# Properties predicted by machine learning

When P replacing N in YN (yttrium(III) nitride) (#225) is calculated with ML-DD-RSH-CAM (remark: further charges may be stable), the (1+/0) defect level above the top of the valence band is 0.10 eV. When Fe replacing Cd in CdZn₃Se₄ (#215) is calculated with ML-r2SCAN with HSE06 band edges (remark: further charges may be stable), the (1+/0) defect level above the top of the valence band is 0.72 eV. We ran ML-r2SCAN with HSE06 band edges on N on O's site in V2O3(SeO4)2 (C2/c) (remark: further charges may be stable) and found that its (1+/0) defect level above the top of the valence band is 1.75 eV. We ran ML-DD-RSH-CAM on interstitial H in PtO2N2 (R-3m) (remark: further charges may be stable) and found that its (1+/0) defect level above the top of the valence band is 2.73 eV. When Al replacing B in Ca₃(BO₃)₂ (tricalcium borate) (#167) is calculated with ML-DFT-HSE06 (remark: further charges may be stable), the (1+/0) defect level above the top of the valence band is 1.00 eV. When Cr replacing Zn in BaZn₂S₃ (#9) is calculated with ML-r2SCAN with HSE06 band edges (remark: further charges may be stable), the (1+/0) defect level above the top of the valence band is 1.22 eV. When a Te vacancy in Cs₂Te (dicesium telluride) (#225) is calculated with ML-DFT-HSE06 (remark: further charges may be stable), the (1+/0) defect level above the top of the valence band is 2.17 eV. We ran ML-r2SCAN with HSE06 band edges on a Cd self-interstitial in CdHgS₂ (#33) (remark: further charges may be stable) and found that its (1+/0) defect level above the top of the valence band is 1.33 eV. We ran ML-r2SCAN with HSE06 band edges on an O self-interstitial in BaGeTeO₆ (#149) (remark: further charges may be stable) and found that its (1+/0) defect level above the top of the valence band is 1.79 eV. When Cr on Zn's site in ZnSiO3 (C2/c) is calculated with ML-r2SCAN with HSE06 band edges (remark: further charges may be stable), the (1+/0) defect level above the top of the valence band is 3.36 eV. We ran ML-DFT-HSE06 on La replacing Sr in Sr₃Sc₂O₆ (#139) (remark: further charges may be stable) and found that its (1+/0) defect level above the top of the valence band is 3.81 eV. When Mo replacing C in C₁₂H₁₂O₄ (#4) is calculated with ML-DFT-HSE06 (remark: further charges may be stable), the (1+/0) defect level above the top of the valence band is 1.87 eV. When Pt on Zn's site in Ca3ZnPtO6 (R-3c) is calculated with ML-r2SCAN with HSE06 band edges (remark: further charges may be stable), the (1+/0) defect level above the top of the valence band is 1.39 eV. When Nd replacing Hg in HgAl₂GeAs₄ (#121) is calculated with ML-DFT-HSE06 (remark: further charges may be stable; 4f levels left out), the (1+/0) defect level above the top of the valence band is 1.28 eV. We ran ML-r2SCAN with HSE06 band edges on interstitial H in Ca2V2O7 (C2/m) (remark: further charges may be stable) and found that its (1+/0) defect level above the top of the valence band is 3.29 eV. When a Cd vacancy in C₁₂H₁₆CdN₂O₈ (#12) is calculated with ML-DD-RSH-CAM (remark: further charges may be stable), the (1+/0) defect level above the top of the valence band is 1.83 eV. When a S vacancy in NaErS₂ (#166) is calculated with ML-DFT-HSE06 (remark: further charges may be stable; 4f levels left out), the (1+/0) defect level above the top of the valence band is 2.81 eV. When interstitial H in Co3InSnS2 (R-3m) is calculated with ML-r2SCAN with HSE06 band edges (remark: further charges may be stable), the (1+/0) defect level above the top of the valence band is 0.60 eV. When an interstitial H atom in C54 RuAl₂ is calculated with ML-DFT-HSE06 (remark: further charges may be stable), the (1+/0) defect level above the top of the valence band is 0.54 eV. When an interstitial Li atom in Sr₂Si (distrontium silicide) (#62) is calculated with ML-r2SCAN with HSE06 band edges (remark: further charges may be stable), the (1+/0) defect level above the top of the valence band is 0.80 eV. When Zr replacing Mn in Ba₂MnHfTe₅ (#36) is calculated with ML-DFT-HSE06 (remark: further charges may be stable), the (1+/0) defect level above the top of the valence band is 1.05 eV. When Cd on S's site in CaCd2S3 (Cmc21) is calculated with ML-DFT-HSE06 (remark: further charges may be stable), the (1+/0) defect level above the top of the valence band is 2.22 eV. We ran ML-r2SCAN+rVV10 with HSE06 band edges on interstitial H in ZrCl2 (P21/m) (remark: further charges may be stable) and found that its (1+/0) defect level above the top of the valence band is 0.39 eV. When an O vacancy in IrO(NO₃)₂ (#1) is calculated with ML-DFT-HSE06 (remark: further charges may be stable), the (1+/0) defect level above the top of the valence band is 0.34 eV.